Machine-learning estimates for possibly hypothetical materials (not calculations)

## Li3SbO4 [P2/c, #13]
ML-r2SCAN results
elastic constant (C11): 189 GPa

## Mg4SrSe3S2 [R3m, #160]
ML-r2SCAN+rVV10 and r2SCAN results
elastic constant (C11): 94 GPa

## CaAcO3H [Pbca, #61]
ML-r2SCAN results
elastic constant (C11): 148 GPa

## B2CoGaO6 [R-3]
ML-r2SCAN+U results
elastic constant (C11): 476 GPa

## Bi4Zn5Ca5O3 [P-1, #2]
ML-r2SCAN+rVV10 results
elastic constant (C11): 97 GPa

## Sr4Li2Si4O13 [P-1, #2]
ML-r2SCAN results
elastic constant (C11): 139 GPa

## Bi2(SO4)(TiO3)2 [Cmc21]
ML-r2SCAN results
elastic constant (C11): 154 GPa

## CrGe4S8 [C2/m, #12]
ML-r2SCAN results
elastic constant (C11): 94 GPa

## Rh4Pt4Th [Pmmn, #59]
ML-r2SCAN results
elastic constant (C11): 336 GPa

## AuNi2Ta3 [P4/mmm, #123]
ML-r2SCAN results
elastic constant (C11): 293 GPa

## SnSb2Te5 [P1, #1]
ML-r2SCAN+rVV10 results
elastic constant (C11): 30 GPa

## ZnRh4Al5 [P4/mmm, #123]
ML-r2SCAN results
elastic constant (C11): 296 GPa